Surrogate-model predictions

tetragonal SrGa$_{4}$(103)/tetragonal VNi$_{3}$(101) junction
functional: surrogate r2SCAN+rVV10
work of separation: 3.3 J/m²

I-42d CuGaSe2(110) on Fm-3m Rb2PtCl6(110)
functional: surrogate r2SCAN+rVV10
work of separation: 0.2 J/m²

AgMg(110) on top of GaN(11−20) (wurtzite type)
functional: surrogate r2SCAN+rVV10
remark: this method failed its lab check
work of separation: 1.7 J/m²

P63/mmc Ho(10-11) on Pna21 BeSiN2(010)
functional: surrogate r2SCAN+rVV10
remark: this method failed a lab check: work of separation
work of separation: 2.7 J/m²